Surrogate-model predictions for possibly hypothetical materials (not first-principles results):

[ML-r2SCAN] PrNi2As2 in I4/mmm: bulk resistivity at room temperature = 35 μΩ cm
[ML-PBEsol] Y2TaMnRh2 in I4/mmm: bulk resistivity at room temperature = 45 μΩ cm
[ML-r2SCAN] ordered Mg0.5Zn0.5Ga in Pnma: bulk resistivity at room temperature = 20 μΩ cm
[ML-r2SCAN] Co3In7 in Im-3m: bulk resistivity at room temperature = 47 μΩ cm